Estimates, from a fitted model

Columns: ML-estimated index of refraction; ML-estimated atomic volume [Å³/atom]; ML-estimated coefficient of linear thermal expansion [10⁻⁶ K⁻¹]; ML-estimated bulk modulus [GPa]
rubidium terbium bromide Rb3Tb2Br9: 1.74, 35.4, 31.8, 14.9
manganese molybdenum lead oxide Mn3MoPb2O10: 2.45, 13.22, 10.4, 71
Na3FePTiO7: 1.80, 11.72, 14.3, 84
rubidium platinum molybdenum sulfide Rb2PtMo3S12: 2.72, 25.0, 24.9, 18.8
Pb0.516Cd0.3184Ca0.0796Sr0.085F2 (Fm-3m, No. 225): 1.68, 15.44, 21.9, 64
ZnCl1.4Br0.6: 1.73, 27.0, 24.6, 15.1
YRb3Cl4O10: 1.56, 17.95, 40.1, 23.9
ErZn3P3: 3.70, 19.32, 10.3, 76